Within ML-r2SCAN with HSE06 band edges, a nitrogen dopant on an oxygen site (N_O) in monoclinic SrZrO3 (space group P21) (remark: further charges may be stable) is found to have a transition level above valence band (0/-1) of 2.08 eV. monoclinic Li2ZnIn2Te5 (space group Cm) was studied in ML-r²SCAN, where its hole mass equals 0.63 m_e. Within ML-r2SCAN+U, LuPuO4 (space group P4mm) is found to have a hole mass of 2.88 m_e. monoclinic GaTaO4 (space group P2/c) was studied in ML-HSE, where its static permittivity equals 20.8. Within ML-r2SCAN+rVV10, the VSi-terminated V3Si(001)/CuZn(110) interface (remark: this method failed a lab check) is found to have a work of separation of 3.41 J/m². Within ML-r²SCAN, rhombohedral Ca2InTaO6 (space group R3) is found to have a static permittivity of 18.8. Within ML-r2SCAN with HSE06's shift, non-crystalline (Al2O3)0.678(TiO2)0.261(B2O3)0.061 (remark: a learned potential made the glass; this method failed a lab check) is found to have an estimated Tauc gap of 4.32 eV. Within ML-r2SCAN on a learned potential's paths, vacancy-mediated palladium self-diffusion in hexagonal SrPd2Al3 (space group P6/mmm) (path: the easiest) is found to have a migration barrier of 1.67 eV. Within ML-r2SCAN+rVV10 with HSE06 band edges, P-3m1 Rb2PtC2(11-20) on Pm-3m SrTiO3(110) is found to have a valence offset (film less substrate) of 2.85 eV. Within ML-HSE, tetragonal Al4Ga6Se5S10 (space group I41md) is found to have an estimated band gap of 3.39 eV. Within ML-HSE, rhombohedral CaPu2Np2BrF16 (space group R3m) is found to have an estimated band gap of 0.85 eV. tetragonal Au2IrGa8 (space group P4/mmm) was studied in ML-r²SCAN, where its resistivity at 300 K equals 24.2 μΩ cm. orthorhombic HfZrSb (space group Pnma) was studied in ML-r²SCAN, where its estimated band gap equals 0.00 eV. Within ML-HSE, CaZnBr4 (space group Pnma) is found to have an estimated band gap of 5.07 eV. hexagonal Y3Co4Ge2Si2 (space group P63/mcm) was studied in ML-r²SCAN, where its energy of formation equals -0.63 eV per atom. Pa2AmO6 (space group P-3m1) was studied in ML-HSE, where its estimated band gap equals 0.05 eV.